ML-HSE06 gives Al on Ge's site in ZnGeP2 (space group I-42d) (remark: further charges may be stable) a transition level above valence band (0/-1) of 0.04 eV.
ML-r2SCAN with HSE06 band edges gives Zr vacancy in Sc2Zr5O13 (space group P1) (remark: further charges may be stable) a transition level above valence band (0/-1) of 1.53 eV.
ML-DD-RSH-CAM predicts that a Va(Se) center in Zn3TeSe2 (space group No. 9) (remark: further charges may be stable) has a transition level above valence band (0/-1) of 2.22 eV.
ML-HSE06 gives a Sn(Sb) center in Hf2Pd2AlSb (space group No. 122) (remark: further charges may be stable) a transition level above valence band (0/-1) of 0.03 eV.
ML-r2SCAN with HSE06 band edges predicts that a W(Nb) center in Ca2LaNbO6 (space group No. 146) (remark: further charges may be stable) has a transition level above valence band (0/-1) of 4.54 eV.
ML-HSE06 predicts that a Pt(Zn) center in CuZn2GaSe4 (space group No. 121) (remark: further charges may be stable) has a transition level above valence band (0/-1) of 1.22 eV.
ML-HSE06 predicts that a P(S) center in TlBiS2 (space group No. 166) (remark: further charges may be stable) has a transition level above valence band (0/-1) of 0.00 eV.
ML-HSE06 gives a C(N) center in BaSr2MoN4 (space group No. 31) (remark: further charges may be stable) a transition level above valence band (0/-1) of 1.45 eV.
ML-HSE06 predicts that interstitial O in Li5TaO5 (space group C2/m) (remark: further charges may be stable) has a transition level above valence band (0/-1) of 2.02 eV.
ML-r2SCAN with HSE06 band edges gives a Bi(i) center in Sr2TaInSnBi2O12 (space group No. 163) (remark: further charges may be stable) a transition level above valence band (0/-1) of 1.50 eV.
ML-HSE06 gives a Mg(In) center in In2GaN3 (space group No. 36) (remark: further charges may be stable) a transition level above valence band (0/-1) of 0.06 eV.
ML-HSE06 predicts that Te on Se's site in Tl2PdAs4Se8 (space group C2/c) (remark: further charges may be stable) has a transition level above valence band (0/-1) of 1.43 eV.